Estimated by a model fitted to DFT

Within ML-r2SCAN+rVV10, an orthorhombic calcium sulfate (010)/rhombohedral RbHoO2(0001) junction is found to have an ideal work of separation of 0.19 J/m2. an orthorhombic red lead (110)/hexagonal cadmium sulfide (10-10) junction was studied in ML-r2SCAN+rVV10, where its ideal work of separation equals 0.43 J/m2. a hexagonal tungsten carbide (11-20)/hexagonal Nb5N6(10-12) junction was studied in ML-r2SCAN+rVV10, where its ideal work of separation equals 3.31 J/m2. a cubic SrMg(111)/rhombohedral LiRhO2(0001) junction was studied in ML-r2SCAN+rVV10 (remark: this method failed a lab check: work of separation), where its ideal work of separation equals 1.88 J/m2. Within ML-r2SCAN+rVV10, a cubic iridium(111)/orthorhombic niobium monoboride (001) junction is found to have an ideal work of separation of 5.13 J/m2. P4/mmm CuAu(110) on Pnnm Bi2O2S(110) was studied in ML-r2SCAN+rVV10 (remark: this method failed a lab check: work of separation), where its ideal work of separation equals 0.83 J/m2. an A15 Nb3Au(111)/hexagonal samarium(0001) junction was studied in ML-r2SCAN+rVV10, where its ideal work of separation equals 3.12 J/m2. a tetragonal zirconium dihydride (101)/hexagonal yttrium diboride (10-11) junction was studied in ML-r2SCAN+rVV10, where its ideal work of separation equals 2.32 J/m2. Within ML-r2SCAN+rVV10, a cubic CoGa(110)/tetragonal tin dioxide (110) junction (remark: this method failed a lab check: work of separation) is found to have an ideal work of separation of 1.27 J/m2. Within ML-r2SCAN+rVV10, a face-centered cubic silver(111)/orthorhombic SrSn(111) junction is found to have an ideal work of separation of 1.38 J/m2. Within ML-r2SCAN+rVV10, a hexagonal iron monostannide (0001)/cubic PdCu3(110) junction is found to have an ideal work of separation of 3.02 J/m2. P213 PtAl(111) on R-3m KErS2(0001) was studied in ML-r2SCAN+rVV10 (remark: this method failed a lab check: work of separation), where its ideal work of separation equals 0.53 J/m2. a hexagonal praseodymium(0001)/trigonal SrMg2N2(0001) junction was studied in ML-r2SCAN+rVV10 (remark: this method failed a lab check: work of separation), where its ideal work of separation equals 1.7 J/m2. a B2 VTc(110)/cubic aluminum arsenide (110) junction was studied in ML-r2SCAN+rVV10 (remark: this method failed a lab check: work of separation), where its ideal work of separation equals 2.59 J/m2. a fcc gold(111)/cubic rubidium fluoride (100) junction was studied in ML-r2SCAN+rVV10 (remark: this method failed a lab check: work of separation), where its ideal work of separation equals 0.37 J/m2. Within ML-r2SCAN+rVV10, a tetragonal titanium trialuminide (112)/face-centered cubic silver(100) junction is found to have an ideal work of separation of 2.3 J/m2.